These calculated values have been blurred a little, so none is exact.

Checked the approximate r²SCAN energy at the Al site in the second atomic layer of Al₀.₂₅Ga₀.₇₅As relative to the main interface site for Mn in place of Al or Ga at the interface of Al0.25Ga0.75As on GaAs(001) (1.56×10¹⁴ per cm²) and got about -0.04 eV.
For the ΔE (interface interstitial minus main interface site) for interstitial Cu at the Al₀.₂₅Ga₀.₇₅As/GaAs(001) interface (at a coverage of 1.56 × 10¹⁴ atoms cm⁻²), the approximate r²SCAN value is -0.01 eV.
At the approximate HSE level, the energy difference ΔE for Si-site substitution in bulk-like Si, measured from the main interface site for Mg substituting for Ge or Si at the Si₀.₇₅Ge₀.₂₅/Si(001) heterointerface (at a coverage of 1.69 × 10¹⁴ atoms cm⁻²) (remark: the alloy is an ordered stand-in) is about 0.3 eV.
According to approximate r²SCAN, the energy at the Ga site in the second atomic layer of GaSb relative to the main interface site for Mg_Ga at the InAs/GaSb(001) interface (at a coverage of 1.33 × 10¹⁴ atoms cm⁻²) equals about 0.04 eV.
In approximate r²SCAN, the energy difference ΔE for Si-site substitution in bulk-like Si, measured from the main interface site associated with Pb substituting for Ge or Si at the Si₀.₅Ge₀.₅/Si(111) heterointerface (at a coverage of 1.95 × 10¹⁴ atoms cm⁻²) (remark: the alloy is an ordered stand-in) is 0.0 eV.
For interstitial F at the In₀.₅Al₀.₅As/In₀.₅Ga₀.₅As(001) interface (at a coverage of 1.44 × 10¹⁴ atoms cm⁻²), approximate HSE gives the ΔE (interface interstitial minus main interface site) as about 0.0 eV.
Within the approximate r²SCAN approximation, the relative energy (Ge site in bulk-like Si₀.₅Ge₀.₅ vs. main interface site) for the copper interstitial defect at the interface formed by Si₀.₅Ge₀.₅ on the (110) face of silicon (at a coverage of 1.19 × 10¹⁴ atoms cm⁻²) (remark: the alloy is an ordered stand-in) takes the value 0.11 eV.
